Estimated by a model fitted to DFT

## TiO2, +1 state of the interstitial Ga atom, rutile
ML-predicted r2SCAN results
diffusion barrier: 0.91 eV

## 4H-SiC, Ni_Si–V_Si pair [-2]
ML-predicted r2SCAN results
rate-limiting migration barrier: 3.47 eV

## LiTaO3, S on the O site paired with a O vacancy in the +2 charge state, rhombohedral
ML-HSE06 results
migration barrier: 2.03 eV

## LaAlO3, Fe_int(0), rhombohedral
estimated r2SCAN results
kinetic barrier to long-range diffusion: 0.95 eV